compound, symmetry, system, theory, remark, result
NiCa₂, C2/m, (10-1) surface, ML-DFT-r2SCAN, -, E_vac − EF 2.69 eV
PdGa on 4H-SiC(0001), -, -, ML-r²SCAN with HSE06 band edges, this method failed a lab check, n-type Schottky barrier 1.60 eV
Fm-3m NaCl(100) on R-3m BaSiF6(11-20), -, -, ML-r²SCAN+rVV10, this method failed a lab check, W_sep 0.25 J/m2
"glassy La–In–As (44 at.% La, 5 at.% In and 51 at.% As)", -, -, ML-r²SCAN with HSE06's shift, a learned potential made the glass; this method failed a lab check, predicted optical gap E_opt from Tauc extrapolation 1.89 eV
Mg₅SeTe₄, I4/mmm, -, ML-DFT-r2SCAN, -, ε∞ 7.26
GaSnSb₂, Ibam, -, ML-DFT-r2SCAN, -, modulus of rigidity (G) 25.1 GPa
"CaSi/ZrO₂ gate stack, with 4.5 interfacial O atoms per nm²", -, -, ML-DFT-r2SCAN, a learned potential made the glass, rigid work of separation 3.23 J/m2
Hf₂CsTe₃Se, P2₁/m, "neutral Cs-site vacancy, under cesium-rich conditions", ML-DFT-r2SCAN, -, energy of formation 2.12 eV
YCuS₂(100) (Pnma) on a MoSe₂(0001) (P6₃/mmc) substrate, -, -, ML-r²SCAN+rVV10, this method failed a lab check, W_sep 0.28 J/m2
Cmc21 SrBi2Ta2O9(100) on R-3m PtCoO2(01-12), -, -, ML-r²SCAN+rVV10, this method failed a lab check, W_sep 1.51 J/m2
Ga₄MgLa, P6/mmm, (30-32) surface, ML-RPBE, -, adsorption energy of CO calculated with the RPBE functional -0.49 eV
1L-GaTe on an AuIn₂(111) electrode, -, -, ML-r²SCAN+rVV10, -, unrelaxed W_sep 0.33 J/m2
Pd₃Tb₃O₈, Cmcm, -, ML-DFT-r2SCAN, -, compression modulus 163 GPa
BiY/ZrO₂ gate stack, -, -, ML-DFT-r2SCAN, a learned potential made the glass, rigid work of separation 2.07 J/m2
orthorhombic perovskite-type LaInO₃(010) covered by RuAl(110), -, -, ML-r²SCAN+rVV10 with HSE06 band edges, -, n-type Schottky barrier 1.58 eV
SnCaSr₂Te₄, P2/m, (31-3) surface, ML-r²SCAN+rVV10, -, ionization potential (IP) 4.48 eV
Ni₁₂Sr₂As₇, P-6, (10-10) surface, an ML model of the study of adsorption in HSE06+D4 (starting from r²SCAN+rVV10's structures), -, ΔE_H* (HSE06+D4) -0.65 eV
film of W(100) (Im-3m) on Ba₄As₂O(001) (I4/mmm), -, -, ML-r²SCAN+rVV10 with HSE06 band edges, this method failed a lab check, n-type Schottky barrier -0.13 eV
Ni₆Mn₄Th₁₅Ca₂N₂₇, P-4m2, -, ML-r²SCAN+rVV10, -, compression modulus 184 GPa
Ac₆Y₅Si₃Ni₃Ge₆, Pmmm, -, ML-DFT-r2SCAN, -, compression modulus 70 GPa
Zn₂FrCsSb₂, P-3m1, -, ML-r²SCAN+rVV10, -, effective mass of electrons 0.193 m0
CoNiBO₄, P4₁22, -, ML-r²SCAN+U, -, modulus of rigidity (G) 127 GPa
Mo₂CrNaO₈, C2/c, "(010) surface, from the bulk band edges", ML-r²SCAN+U, -, ionization potential (IP) 7.12 eV
CdV4O11, C2/m, O on Cd's site, ML-r²SCAN with HSE06 band edges, further charges may be stable, (0/-) acceptor level above the valence band 1.84 eV